Machine-learning estimates, not calculations

ML-r2SCAN+rVV10 predicts that the fcc Cu(111)/cubic MgAg(111) interface has a work of interfacial separation of 2.33 J/m^2.
ML-r2SCAN+rVV10 gives the rock-salt TbAs(100)/rock-salt MgO(100) interface (remark: this method failed a lab check: work of separation) a work of interfacial separation of 0.62 J/m^2.
ML-r2SCAN+rVV10 predicts that the bcc Mo(100)/L10 MnPt(001) interface has a work of interfacial separation of 4.34 J/m^2.
ML-r2SCAN+rVV10 gives the hexagonal TaS2(0001)/orthorhombic Ir2Si(100) interface a work of interfacial separation of 1.86 J/m^2.
ML-r2SCAN+rVV10 gives Ir(111) on top of NiSi(111) (remark: this method has passed no lab check, and failed one on pairs that react) a work of separation (WoS) of 4.37 J/m^2.
ML-r2SCAN+rVV10 gives the tetragonal CuAl2(110)/fcc Pb(111) interface a work of interfacial separation of 1.37 J/m^2.
ML-r2SCAN+rVV10 gives the CsCl-type NdCd(110)/NaCl-type LiH(100) interface (remark: this method failed a lab check: work of separation) a work of interfacial separation of 0.76 J/m^2.
ML-r2SCAN+rVV10 predicts that the cubic CoSi(100)/WC-type ZrTe(10-10) interface has a work of interfacial separation of 1.07 J/m^2.